Fm-3m MgO(100) on Pnma CaZrO3(001) was studied in ML-r²SCAN+rVV10 (remark: this method failed a lab check), where its work of separation equals 1.0 J/m².
orthorhombic YSi (111) on top of trigonal HfS2 (0001) was studied in ML-r²SCAN+rVV10 (remark: this method failed a lab check), where its work of separation equals 0.9 J/m².
Within ML-r²SCAN+rVV10, monoclinic GeS2 (001) on top of cubic CdTe (100) (remark: this method failed a lab check) is found to have a work of separation of 0.2 J/m².
Within ML-r²SCAN+rVV10, NaCl-type InTe (100) on top of cubic BaSnO3 (110) (remark: this method failed a lab check) is found to have a work of separation of 0.8 J/m².
rhombohedral LiRhO2 (10-14) on top of cubic TiN (100), lattice match 2 was studied in ML-r²SCAN+rVV10 (remark: this method failed a lab check), where its work of separation equals 3.1 J/m².
Within ML-r²SCAN+rVV10, bcc Cs (110) on top of tetragonal YSi2 (001) (remark: this method failed a lab check) is found to have a work of separation of 0.8 J/m².
Within ML-r²SCAN+rVV10, hexagonal WS2 (0001) on top of B3 AlSb (110) (remark: this method failed a lab check) is found to have a work of separation of 0.2 J/m².
hexagonal Ti2AlC (0001) on top of trigonal Ta2C (0001) was studied in ML-r²SCAN+rVV10 (remark: this method failed a lab check), where its work of separation equals 5.4 J/m².
cubic BaS (100) on top of cubic LaZn (111) was studied in ML-r²SCAN+rVV10 (remark: this method failed a lab check), where its work of separation equals 1.0 J/m².
cubic ScAl3 (111) on top of rhombohedral CaCO3 (0001) was studied in ML-r²SCAN+rVV10 (remark: this method failed a lab check), where its work of separation equals 0.7 J/m².
Within ML-r²SCAN+rVV10, I41/amd Sn(101) on Fd-3m Mg2GeO4(111) (remark: this method failed a lab check) is found to have a work of separation of 1.6 J/m².
Within ML-r²SCAN+rVV10, orthorhombic Sr3Sn2O7 (100) on top of tetragonal SnO2 (101) (remark: this method failed a lab check) is found to have a work of separation of 1.5 J/m².